Estimated by a model fitted to DFT

monoclinic zirconium oxide [P2₁/c], niobium substituting for zirconium complexed with tellurium substituting for oxygen (NbZr–TeO)
functional: ML-predicted HSE06
remark: shallow levels aren't counted
E_CBM - E(+5/+3): 4.2 eV

wurtzite AlN [P63mc], Ga on Al's site next to interstitial C
functional: ML-predicted HSE06
binding energy (energy cost of separating the pair) for n-type limit, E_F = E_c: 0.18 eV

cubic magnesia (MgO) [Fm3̄m], diffusion of interstitial manganese, rock-salt, triply positive
functional: estimated r²SCAN
migration barrier: 0.95 eV

wurtzite beryllia [P6₃mc], silicon substituting for oxygen complexed with titanium substituting for beryllium (SiO–TiBe)
functional: surrogate HSE06
remark: shallow levels aren't counted
E(-2/-4) - E_VBM: 9.33 eV

zircon-type hafnium orthosilicate, niobium substituting for hafnium complexed with titanium substituting for hafnium (NbHf–TiHf)
functional: ML-estimated HSE06
binding energy (energy cost of separating the pair) for Nb_Hf• + Ti_Hf× -> (Nb_Hf-Ti_Hf)•: -0.02 eV

monoclinic ordered Hf₀.₅Zr₀.₅O₂ [Pc], scandium substituting for zirconium complexed with tantalum substituting for hafnium (ScZr–TaHf), ordered alloy
functional: ML-estimated HSE06
remark: shallow levels aren't counted
E_CBM - E(+1/0): 5.02 eV

4H-silicon carbide, boron substituting for silicon complexed with interstitial nitrogen (B_Si–Nᵢ)
functional: ML-HSE06
remark: shallow levels aren't counted
E(-1/-2) - E_VBM: 2.83 eV

cubic carbon (C) [Fd3̄m], sulfur substitutional complexed with interstitial nickel (S_C–Niᵢ)
functional: ML-estimated HSE06
remark: shallow levels aren't counted
E(+1/0) - E_VBM: 2.85 eV

monoclinic IGZO (InGaZnO₄) [P2/m], magnesium substituting for gallium complexed with interstitial hydrogen (Mg_Ga–Hᵢ), ordered alloy
functional: surrogate HSE06
binding energy (energy cost of separating the pair) for p-type limit, E_F = E_v: 0.23 eV

BN [F-43m], Ti on B's site next to interstitial O
functional: ML-predicted HSE06
remark: shallow levels aren't counted
E(+1/-1) - E_VBM: 3.13 eV

α-quartz SiO2 [P3221], interstitial F next to interstitial Li
functional: ML-estimated HSE06
binding energy (energy cost of separating the pair) for Fᵢ′ + Liᵢ′ -> (Fᵢ-Liᵢ)′′: -0.19 eV

diamond-cubic germanium [Fd3̄m], nitrogen substitutional complexed with a tellurium substitutional (NGe–TeGe)
functional: surrogate HSE06
binding energy (energy cost of separating the pair) for neutral pair from neutral constituents: 2.14 eV